Wherever a method is named below, the value is a machine-learned estimate of what it would give, not a calculation or measurement. Some random noise has been added.

The ML-predicted HSE data give the pairwise binding energy for a complex of Fe occupying one Mo site and the H adatom at nearest-neighbour separation in MoS₂ monolayer (remark: all defects neutral) as about 2.2 eV.
Note on a chlorine atom occupying a nitrogen lattice site paired with oxygen in an interstitial position in AlN: association energy (> 0 is attractive) for neutral defects with ML-predicted HSE is 3.27 eV.
For the complex binding energy for neutral pair from neutral constituents (positive if bound) of a Zr_i-Na_i pair in ceria (ceric oxide), ML-predicted HSE yields about 1.49 eV.
The entry for a vacancy of O next to La on Y's site in cubic Y2O3 (Ia-3) records the ML-predicted HSE pairing energy (neutral defects, positive = bound) as 0.59 eV.
